Values estimated by a neural network for possibly hypothetical materials (not simulated directly):

[ML-r2SCAN shifted to the HSE06 gap with spin–orbit coupling] LiUVO6 [P21/c, #14]: optical birefringence at 589 nm = 0.07
[ML-r2SCAN shifted to the HSE06 gap] Rb2Pb(YO3)2 [R-3m, #166]: optical birefringence at 589 nm = 0.13
[ML-r2SCAN shifted to the HSE06 gap] MoTaF6 [I4/m, #87]: optical birefringence at 589 nm = 0.05
[ML-r2SCAN+U shifted to the HSE06 gap] Cs2NaTiF6 [C2/m, #12]: optical birefringence at 589 nm = 0.007
[ML-r2SCAN shifted to the HSE06 gap] Sr3LaTa3O12 [R3m]: optical birefringence at 589 nm = 0.05
[ML-r2SCAN+rVV10 shifted to the HSE06 gap] MgGeSe2 [P21/m]: optical birefringence at 589 nm = 1.3
[ML-r2SCAN shifted to the HSE06 gap] C12H11N3 [P21]: optical birefringence at 589 nm = 0.4
[ML-r2SCAN+rVV10 shifted to the HSE06 gap] Cs2ReO3Cl3 [Pnma, #62]: optical birefringence at 589 nm = 0.09
[ML-r2SCAN+rVV10 shifted to the HSE06 gap] Rb5Sr2ZnCl11 [Cm, #8]: optical birefringence at 589 nm = 0.007
[ML-r2SCAN shifted to the HSE06 gap] zirconium nitride fluoride (ZrNF) [P21/c, #14]: optical birefringence at 589 nm = 0.5
[ML-r2SCAN+rVV10 shifted to the HSE06 gap] Te3As2NCl3 [P3m1, #156]: optical birefringence at 589 nm = 0.9
[ML-r2SCAN shifted to the HSE06 gap] Ra5Nb4O15 [P-3m1, #164]: optical birefringence at 589 nm = 0.09
[ML-r2SCAN shifted to the HSE06 gap] calcium thiogallate (CaGa2S4) [Cccm, #66]: optical birefringence at 589 nm = 0.17
[ML-r2SCAN shifted to the HSE06 gap] Cs2SeF8 [Imm2, #44]: optical birefringence at 589 nm = 0.04
[ML-r2SCAN shifted to the HSE06 gap] MgTiSiO5 [C2/c]: optical birefringence at 589 nm = 0.14
[ML-r2SCAN+rVV10 shifted to the HSE06 gap] KGeCl2F [P21/m, #11]: optical birefringence at 589 nm = 0.3